Machine-learning estimates, not calculations

According to surrogate r2SCAN+rVV10, CuAl(11-2) (C2/m) with a TaB2(10-11) (P6/mmm) overlayer has a W_sep of 2.61 J m⁻².